{"compound": "SrY2MnZnNi9", "space_group": "P-6", "method": "ML-r2SCAN meta-GGA", "estimated band gap [eV]": 0.0}
{"compound": "EuAl2Se2S2", "space_group": "Cccm", "system": "(101) surface", "method": "ML-r2SCAN meta-GGA", "surface energy [J/m²]": 0.4}
{"compound": "Be3Co4Si3O12Se", "space_group": "P-43n", "method": "ML-HSE06 hybrid DFT", "estimated band gap [eV]": 4.6}
{"compound": "a-SbSe (atomic ratio Sb:Se = 70:30)", "method": "ML-r²SCAN+rVV10", "remark": "a learned potential made the glass", "density [g/cm³]": 5.8}
{"compound": "Lu2SiO5", "space_group": "P21/c", "system": "interstitial Cu", "method": "an ML model of the study of a defect (r²SCAN, against HSE06's band edges)", "remark": "further charges may be stable", "defect's formation energy in mid-gap, under the growth that favours it [eV]": 2.7}
{"compound": "Ba3Sr9InPd2", "space_group": "Cmmm", "method": "ML-DFT (PBEsol)", "bulk modulus [GPa]": 16}
{"compound": "film of Re (0001) on Si2N2O (110)", "method": "ML-r²SCAN+rVV10", "remark": "this method failed a lab check", "work of separation [J/m²]": 2.2}
{"compound": "Y2AuZn7", "space_group": "P-4m2", "method": "ML-r2SCAN meta-GGA", "plasma frequency [eV]": 5.9}
{"compound": "amorphous titanium boron oxide (B/(Ti+B) = 0.11)", "method": "ML-r2SCAN meta-GGA", "remark": "a learned potential made the glass", "static dielectric constant": 28}
{"compound": "a-LaAlHfSiOx (La:Al:Hf:Si = 43:26:21:10)", "method": "ML-r²SCAN+rVV10", "remark": "a learned potential made the glass", "Young's modulus [GPa]": 98}
{"compound": "Fm-3m Ag (111)/C2/c NdNbO4 (010)", "method": "ML-r²SCAN+rVV10", "remark": "this method failed a lab check", "work of separation [J/m²]": 0.6}
{"compound": "GaAs/AlP1−xSbx (x = 0.4375) interface on GaAs(110)", "method": "ML-HSE06+SOC", "remark": "this method failed a lab check", "hole barrier from the first layer into the second [eV]": 0.0}
{"compound": "R-3m RbHoO2 (10-14)/Fd-3m Si (110) heterojunction", "method": "ML-r²SCAN+rVV10 with HSE06 band edges", "remark": "4f levels left out", "valence offset (film less substrate) [eV]": -2.7}
{"compound": "Sc2Ti2NiSi", "space_group": "P4mm", "system": "neutral scandium vacancy (VSc), Sc-rich", "method": "ML-r2SCAN meta-GGA", "formation energy [eV]": 2.6}
{"compound": "ScAl8", "space_group": "I4/mmm", "system": "(110) surface", "method": "ML-r2SCAN meta-GGA", "surface energy [J/m²]": 1.1}
{"compound": "Ga2CrS4", "space_group": "P-1", "method": "ML-r²SCAN and r²SCAN+rVV10", "static dielectric constant": 10}
{"compound": "bilayer of GeAsSe", "method": "ML-r²SCAN+rVV10", "remark": "this method failed a lab check", "work of separation [J/m²]": 0.27}
{"compound": "Ti(AsO4)F", "space_group": "C2/c", "method": "ML-r2SCAN meta-GGA", "electronic permittivity": 3.9}
{"compound": "largely disordered Au3Lu on amorphous SiO2", "method": "ML-r2SCAN meta-GGA", "remark": "a learned potential made the glass", "unrelaxed work of separation [J/m²]": 1.3}
{"compound": "bilayer of ScSe3", "method": "ML-r²SCAN+rVV10", "remark": "this method failed a lab check", "work of separation [J/m²]": 0.38}
{"compound": "La3YNb4O16", "space_group": "I23", "method": "ML-r2SCAN meta-GGA", "remark": "without LO-TO splitting", "highest zone-center phonon frequency [cm⁻¹]": 829}
{"compound": "LaAu2Al", "space_group": "Fm-3m", "system": "(100)-oriented surface", "method": "ML-DFT-LDA", "surface energy [J/m²]": 1.1}
{"compound": "monolayer ZrS2 on HfTe2", "method": "ML-r²SCAN+rVV10", "unrelaxed work of separation [J/m²]": 0.2}
{"compound": "amorphous SiO2/HfO2 with an oxide layer of 50% Al and 50% Sn", "method": "ML-r2SCAN meta-GGA", "remark": "a learned potential made the glass; this method failed a lab check; the HfO2 is largely crystalline", "threshold shift [V]": 0.05}